Surrogate-model predictions

{"compound": "quartz-type GeO2", "system": "F_i-Sn_Ge complex", "method": "estimated hybrid DFT (HSE06)", "remark": "shallow levels aren't counted", "transition level above valence band (+1/0) [eV]": 0.79}
{"compound": "beta-Ga2O3", "space_group": "C2/m, No. 12", "system": "Ga_i-Ti_Ga complex", "method": "ML-estimated hybrid DFT (HSE06)", "remark": "shallow levels aren't counted", "transition level above valence band (+4/+3) [eV]": 2.2}
{"compound": "diamond cubic Si", "space_group": "Fd-3m", "system": "P on Si's site next to interstitial Fe", "method": "ML-hybrid DFT (HSE06)", "remark": "shallow levels aren't counted", "transition level above valence band (+1/0) [eV]": 1.12}
{"compound": "alpha-GaN", "system": "B_Ga-B_Ga complex", "method": "ML-estimated hybrid DFT (HSE06)", "remark": "shallow levels aren't counted", "transition level above valence band (+1/0) [eV]": 0.6}
{"compound": "cubic GaP", "system": "Ta_Ga-In_Ga complex", "method": "surrogate hybrid DFT (HSE06)", "remark": "shallow levels aren't counted", "transition level above valence band (+1/0) [eV]": 1.29}
{"compound": "bixbyite In2O3", "space_group": "Ia-3", "system": "Li on In's site next to Ti on In's site", "method": "ML-hybrid DFT (HSE06)", "remark": "shallow levels aren't counted", "transition level above valence band (+2/+1) [eV]": 0.32}
{"compound": "zinc-blende GaAs", "space_group": "F-43m", "system": "Ag on Ga's site next to Nb on Ga's site", "method": "ML-hybrid DFT (HSE06)", "remark": "shallow levels aren't counted", "transition level above valence band (0/-1) [eV]": 0.84}
{"compound": "ordered Hf0.5Zr0.5O2", "space_group": "Pc, No. 7", "system": "Be_i-Ga_Zr complex, atomically ordered alloy", "method": "ML-estimated hybrid DFT (HSE06)", "remark": "shallow levels aren't counted", "transition level above valence band (+1/-1) [eV]": 4.55}